Values estimated by a neural network for known or invented materials.

Crystal; Symmetry; System; Functional; E_form [eV]
Sn6TeSe3S2; #12; neutral vacant S site (Va_S), S-rich; ML-r2SCAN+rVV10; 2.2
Ti4TaFe; #12; neutral vacant Ta site (Va_Ta), Ta-rich; ML-r²SCAN; 2.6
Cr2Pd2Pt; #12; neutral vacant Cr site (Va_Cr), Cr-rich; ML-r²SCAN; 1.6
Ti2Cd2B3; #166; neutral vacant B site (Va_B), B-rich; ML-r²SCAN; 2.6
Sc3HfSiO4(PO4)3; #115; neutral vacant O site (Va_O), O-rich; ML-r²SCAN; 4.6
Fe3CuAgS2O4; #166; neutral vacant S site (Va_S), S-rich; ML-r²SCAN; 1.4
NaPd3Hg5; #129; neutral vacant Pd site (Va_Pd), Pd-rich; ML-r²SCAN; 0.4
RhIrIn2; Cmcm; neutral In vacancy, In-rich; ML-r²SCAN; 1.9
C15H11I2MnN3; #15; neutral vacant N site (Va_N), N-rich; ML-r²SCAN; 2.3
MnSnS2; #166; neutral vacant S site (Va_S), S-rich; ML-r²SCAN; 1.9
Tc2FeGe3; #65; neutral vacant Ge site (Va_Ge), Ge-rich; ML-r²SCAN; 2.0
Ba3ZnPtO6; R-3c; neutral Zn vacancy, Zn-rich; ML-r²SCAN; 3.9
ZrTiSeN; R3m; neutral N vacancy, N-rich; ML-r²SCAN; 3.6
PbTi2O2; I4/mmm; neutral O vacancy, O-rich; ML-r²SCAN; 5.5
Ga3Fe2CoCu6; #38; neutral vacant Fe site (Va_Fe), Fe-rich; ML-r²SCAN; 0.5
HgZn2Si3As6; #5; neutral vacant Si site (Va_Si), Si-rich; ML-r2SCAN+rVV10; 2.1
TiOPd2; #194; neutral vacant O site (Va_O), O-rich; ML-r²SCAN; 4.2
C2H5KN3O4AsS; #2; neutral vacant O site (Va_O), O-rich; ML-r2SCAN+rVV10; 2.2
YMgZn11; #12; neutral vacant Mg site (Va_Mg), Mg-rich; ML-r²SCAN; 0.9
Ag2ZnSiSeS3; #8; neutral vacant Si site (Va_Si), Si-rich; ML-r²SCAN; 4.4
LiCuO2; I41/a; neutral O vacancy, O-rich; ML-r²SCAN; 1.9
RuIr3O8; #71; neutral vacant O site (Va_O), O-rich; ML-r²SCAN; 3.8
Ba2SrTeO6; #148; neutral vacant O site (Va_O), O-rich; ML-r²SCAN; 4.0
Cu3ScO6; #206; neutral vacant O site (Va_O), O-rich; ML-r²SCAN; 0.8